Estimates, from a fitted model

# ML-estimated band-gap energy [electron volts]; ML-estimated Debye temperature Θ_D [K]; ML-estimated formation enthalpy [eV per atom]
CsSmSiSe4 is 2.66 166 -1.47
Ga4Te3Pb (I4/mcm) is 0.71 178 -0.38
Eu2H3NaO is 1.50 308 -1.26
K5RbS3 is 2.41 230 -1.33
Rb2Sr3Se4 is 3.27 194 -1.95
Y4Pd(SeO3)4 is 2.51 342 -2.28
InScS3 is 2.11 268 -1.45
Gd0.32Sc1.68Se3 is 1.14 279 -1.91
Sn0.7Si0.3 is 0.47 260 0.04
CsPS2 is 2.93 143 -0.83
RbBaCl3 is 7.57 175 -2.66
Ga1.9Cu0.05S2.95 is 2.75 315 -1.00
Eu0.3Ba2.7Ag2Ge2Se8 is 1.95 185 -1.16
Li2PtS3 (C2/m) is 1.46 279 -0.91
K0.5Ag0.5SrPS4 is 3.14 244 -1.16
Pb0.96Hg0.04Se is 0.22 164 -0.48